These notes report only estimates from a machine-learned model of what the named methods would give, not calculations or measurements. Some random noise has been added.

Note that the estimated DFT-r2SCAN interface segregation energy (referenced to the dopant inside the semiconductor, negative if the best interface site attracts it) for the Pt<sub>2</sub>Ge (Fe2P type)/Si (111) interface with an extra Cu atom between lattice sites (remark: an idealized interface) is -1.4 eV.
With exchange and correlation described by estimated DFT-HSE06, the binding energy (positive if they attract) (between neutral defects) for tantalum at an interstitial site paired with copper at an interstitial site in zinc blende cadmium telluride is about 1.2 eV.
The estimated DFT-r2SCAN number for the segregation energy per dopant atom of W (bcc) on Si (100) with substitutional P on the Si site at the interface (remark: an idealized interface) is -1.09 eV.
For the dopant segregation energy (best interface site relative to the semiconductor interior, negative if the interface is preferred) for Si substituting for Ge where Ti<sub>2</sub>N meets Ge (111) (remark: an idealized interface), the estimated DFT-r2SCAN value is 0.0 eV.
The short answer is that the estimated DFT-HSE06 pairing energy (positive if bound) for neutral defects for Ni on Si's site next to interstitial Na in diamond cubic Si (Fd-3m) is about 1.46 eV.
In this work, the dopant segregation energy (best interface site relative to the semiconductor interior, negative if the interface is preferred) for the Sb_Ge substitutional defect at the plane of contact between Y<sub>5</sub>Si<sub>3</sub> and Ge (100) (remark: an idealized interface) at the estimated DFT-r2SCAN level is -1.2 eV.
